Surrogate-model predictions

[ML-estimated HSE06] bixbyite In2O3, complex formed by a rhenium-on-indium substitution and a titanium-on-indium substitution: binding energy (positive if they attract) (between neutral defects) = -0.24 eV
[estimated HSE06] HfZrO4 in Pc, Sb on Hf's site next to Ta on Zr's site, an ordered alloy: binding energy (positive if they attract) (Sb_Hf(-1) + Ta_Zr(-3) → Sb_Hf–Ta_Zr(-4)) = -0.06 eV
[surrogate HSE06] alpha-Al2O3, complex formed by a lutetium-on-aluminum substitution and hydrogen in an interstitial position: binding energy (positive if they attract) (Fermi level at the valence band's top) = -0.12 eV
[surrogate HSE06] alpha-quartz SiO2 in P3221, S on O's site next to Zn on Si's site: binding energy (positive if they attract) (Fermi level at mid-gap) = 1.22 eV